Neural-network predictions for materials that may not exist (not calculations)

Formula; Theory; Remark; Result
InGaAs (18.75% In)/In₀.₁₈₇₅Al₀.₃₇₅Ga₀.₄₃₇₅As heterojunction, (001) orientation, at the in-plane lattice constant of InP; ML-HSE06 with spin–orbit coupling; this method failed a lab check; valence band offset of In₀.₁₈₇₅Ga₀.₈₁₂₅As with respect to In₀.₁₈₇₅Al₀.₃₇₅Ga₀.₄₃₇₅As 0.20 eV
InAlAs (75% In)/InAlAs (68.75% In) heterojunction, (110) orientation, at the in-plane lattice constant of GaSb; ML-HSE06 with spin–orbit coupling; this method failed a lab check; valence band offset of In₀.₇₅Al₀.₂₅As with respect to In₀.₆₈₇₅Al₀.₃₁₂₅As 0.01 eV
InAlAs (43.75% In)/InAlAs (6.25% In) heterojunction, (001) orientation, at the in-plane lattice constant of InP; ML-HSE06 with spin–orbit coupling; this method failed a lab check; valence band offset of In₀.₄₃₇₅Al₀.₅₆₂₅As with respect to In₀.₀₆₂₅Al₀.₉₃₇₅As 0.06 eV
AlGaSb (68.75% Al)/In₀.₀₆₂₅Al₀.₉₃₇₅As₀.₀₆₂₅P₀.₁₈₇₅Sb₀.₇₅ heterojunction, (110) orientation, at the in-plane lattice constant of InAs; ML-HSE06 with spin–orbit coupling; this method failed a lab check; valence band offset of Al₀.₆₈₇₅Ga₀.₃₁₂₅Sb with respect to In₀.₀₆₂₅Al₀.₉₃₇₅As₀.₀₆₂₅P₀.₁₈₇₅Sb₀.₇₅ 0.28 eV
Hg₀.₁₂₅Mg₀.₈₇₅Se₀.₂₅Te₀.₇₅/HgCdTe (12.5% Hg) heterojunction, (110) orientation, at the in-plane lattice constant of CdTe; ML-HSE06 with spin–orbit coupling; this method failed a lab check; valence band offset of Hg₀.₁₂₅Mg₀.₈₇₅Se₀.₂₅Te₀.₇₅ with respect to Hg₀.₁₂₅Cd₀.₈₇₅Te -0.60 eV
InAs/Hg0.5Zn0.5Se on In0.25Ga0.75As(110); ML-HSE06 with spin–orbit coupling; this method failed a lab check; valence band offset of InAs with respect to Hg₀.₅Zn₀.₅Se 0.68 eV
In0.125Al0.625Ga0.25N/In0.25Ga0.75N on AlN(0001); ML-HSE06 with spin–orbit coupling; this method failed a lab check; valence band offset of In₀.₁₂₅Al₀.₆₂₅Ga₀.₂₅N with respect to In₀.₂₅Ga₀.₇₅N -0.62 eV
GaAs0.375Sb0.625/In0.25Al0.75As on In0.5625Ga0.4375As(001); ML-HSE06 with spin–orbit coupling; this method failed a lab check; valence band offset of GaAs₀.₃₇₅Sb₀.₆₂₅ with respect to In₀.₂₅Al₀.₇₅As 0.85 eV
InGaAs (12.5% In)/AlAsP (12.5% P) heterojunction, (001) orientation, at the in-plane lattice constant of GaAs; ML-HSE06 with spin–orbit coupling; this method failed a lab check; valence band offset of In₀.₁₂₅Ga₀.₈₇₅As with respect to AlAs₀.₈₇₅P₀.₁₂₅ 0.69 eV
GaAsSb (87.5% Sb)/Al₀.₁₈₇₅Ga₀.₈₁₂₅As₀.₁₂₅Sb₀.₈₇₅ heterojunction, (001) orientation, at the in-plane lattice constant of InAs; ML-HSE06 with spin–orbit coupling; this method failed a lab check; valence band offset of GaAs₀.₁₂₅Sb₀.₈₇₅ with respect to Al₀.₁₈₇₅Ga₀.₈₁₂₅As₀.₁₂₅Sb₀.₈₇₅ 0.09 eV
GaAsP (56.25% P)/AlAsP (18.75% P) heterojunction, (001) orientation, at the in-plane lattice constant of GaAs; ML-HSE06 with spin–orbit coupling; this method failed a lab check; valence band offset of GaAs₀.₄₃₇₅P₀.₅₆₂₅ with respect to AlAs₀.₈₁₂₅P₀.₁₈₇₅ 0.50 eV
AlGaAs (62.5% Al)/ZnSSe (87.5% Se) heterojunction, (001) orientation, at the in-plane lattice constant of GaAs; ML-HSE06 with spin–orbit coupling; this method failed a lab check; valence band offset of Al₀.₆₂₅Ga₀.₃₇₅As with respect to ZnS₀.₁₂₅Se₀.₈₇₅ 0.69 eV